Estimates, from a fitted model

Columns: ML-estimated formation energy [eV/atom]; ML-estimated modulus of elasticity [GPa]; ML-estimated thermal conductivity k [W/mK]; ML-estimated mean atomic volume [Å³/atom]; ML-estimated melting temperature [K]
Lu4S12Si3 -1.6 71 2.08 22.4 1600
GaI4Na -0.9 14.0 0.60 40.5 570
O8SnSrV2 -2.5 85 3.30 14.65 1500
Cr0.13Te0.87 -0.10 36.1 4.62 30.5 740
BrCsS3 -0.69 14.0 0.73 31.8 530
C3Cl12Cr -0.60 14.1 1.45 24.8 370
P42/mnm Au3Os 0.30 128 21.3 16.11 1400
F6FeLi3 -2.9 81 3.29 10.23 950
TaIn11 -0.02 38.9 17.1 24.6 570
O4Ta -2.0 95 4.40 14.04 1000
Cm SrBiO2(NO3) -1.5 49.2 1.23 14.87 1000
MoTa8 (I4/mmm, #139) -0.05 200 37.7 17.82 2900
Cl2H8O4Zn -1.1 28.4 1.45 11.02 500
CrNi2Sn -0.18 118 17.4 13.63 1400
InO3 -1.1 120 5.8 12.20 1200
GeN -0.18 147 51 13.80 1400